These notes report only estimates from a machine-learned model of what the named methods would give, not calculations or measurements. Some random noise has been added.

The ML-estimated HSE06 data give the neutral binding energy (referenced to the two isolated neutral defects, positive if pairing is favoured) for TiO2 (P42/mnm) containing N substituting for O and the Fe-on-Ti substitution as nearest neighbours as about 1.2 eV.
Based on ML-estimated HSE06, the neutral complex binding energy for one P atom in place of a host S atom and the Sc_i defect in adjacent positions in the bulk 2H-MoS2 lattice is estimated at about 2.14 eV.
The ML-estimated HSE06 functional places the pair binding energy (neutral charge states, negative if unbound) for an extra Ag atom between lattice sites next to Ti substituting for Al in rhombohedral LaAlO3 at 0.45 eV.
At the ML-estimated HSE06 level, the binding energy (energy released when two neutral defects form a neutral pair) for substitutional Fe on the Ge site next to Y occupying one Ge site in quartz-type GeO2 is 2.0 eV.
The neutral-pair binding energy (positive when the pair is more stable than its separate neutral parts) obtained with ML-estimated HSE06 for the nearest-neighbour pair of N occupying one O site and the O_i defect in crystalline InGaZnO4, with Ga and Zn ordered in rows is 1.1 eV.
For the Cu_Al substitutional defect and Ti occupying one Al site on neighbouring sites in Al2O3 (R-3c) (remark: all defects neutral), the ML-estimated HSE06 binding energy is 5.6 eV.
In this work, the pairing energy (isolated neutral defects minus neutral pair, positive if bound) for the nearest-neighbour configuration of Br on the C sublattice and one O atom in an interstitial position in C (Fd-3m) at the ML-estimated HSE06 level is 4.0 eV.
In ML-estimated HSE06, the binding energy (neutral pair relative to its separate neutral parts, positive if bound) associated with the nearest-neighbour pair of the Al monovacancy and the Au_Al substitutional defect in Al2O3 (R-3c) is about 3.81 eV.
Note on the V_O defect immediately neighbouring Cr substituting for Mg in MgO (Fm-3m): neutral-pair binding energy (positive when the pair is more stable than its separate neutral parts) with ML-estimated HSE06 is 1.36 eV.
Here the pair binding energy (neutral charge states, negative if unbound) for bulk 2H-WSe2 containing an extra H atom between lattice sites and interstitial Ta as nearest neighbours is given by ML-estimated HSE06 as 2.1 eV.
